# ML estimates for real and hypothetical materials

Calculations on La2V2Al (C2/m) with ML-r2SCAN yield an interband ε2 (0.5 eV) of 71.

With ML-r2SCAN, we obtain for Ba2In7Al (P-4m2) an interband ε2 (0.5 eV) of 42.1.

Calculations on Ca2Pt4CuSc3 (P-4m2) with ML-r2SCAN yield an interband ε2 (0.5 eV) of 68.

With ML-r2SCAN, we obtain for Sc3AlZn7Ga24 (P-3m1) an interband ε2 (0.5 eV) of 181.

With ML-r2SCAN, we obtain for Ba2Zn4InGe3 (P-4m2) an interband ε2 (0.5 eV) of 40.0.

Calculations on TaNi2Te2S (P21/m) with ML-r²SCAN+rVV10 yield an interband ε2 (0.5 eV) of 19.0.

Calculations on Sc4CBi2 (I4/mmm) with ML-r2SCAN yield an interband ε2 (0.5 eV) of 36.1.

With ML-r2SCAN, we obtain for Ca2Ir3ScGa4 (P-4m2) an interband ε2 (0.5 eV) of 74.

With ML-r²SCAN+rVV10, we obtain for TiAs2Te6 (C2/m) an interband ε2 (0.5 eV) of 45.0.

With ML-r2SCAN, we obtain for MgCu8In3 (R3m) an interband ε2 (0.5 eV) of 85.

Calculations on La5YZn2Cu3 (Pmn2_1) with ML-r2SCAN yield an interband ε2 (0.5 eV) of 88.

Calculations on TcWSi2 (P4/mmm) with ML-r2SCAN yield an interband ε2 (0.5 eV) of 37.3.